# Neural-network predictions for known or invented materials

Sb0.25Se0.2S0.55 glass
functional: an ML model of a learned potential
density: 3.86 g/cm³

tetragonal Pt2AuZn (P4/mmm)
functional: ML-r²SCAN
plasma frequency: 6.93 eV

monoclinic Mn3Ga2Fe5P10O40 (P21/m)
functional: ML-r2SCAN+U
remark: without LO-TO splitting
top optical phonon: 1248 cm-1

triclinic Ca14Sc4Ti3Ge3O32 (001) (P-1)
functional: an ML model of the study of adsorption in HSE06 (starting from r2SCAN's structures)
adsorption energy of O by HSE06: 2.69 eV

monoclinic ordered K0.5Na1.5SiTe2O (Pm)
functional: ML-r2SCAN+rVV10, without spin-orbit coupling, over all directions
mean electron mass: 0.44 m_e

Ba0.5Sr0.5Ti0.5Ge0.5O3/LaScO3 heterostructure (substrate: SrTiO3(001))
functional: an ML model of a dielectric-dependent hybrid+SOC
remark: this method failed a lab check
electron barrier from the first layer into the second: 1.65 eV

monoclinic Sc2Ti4N5 (C2/m), Ti–Sc antisite pair, charge: 0
functional: ML-r²SCAN
energy to exchange two nearby atoms: 0.11 eV

LiSc2S4 (Fd-3m), (100) surface
functional: ML-RPBE
adsorption energy of CO by RPBE: -0.41 eV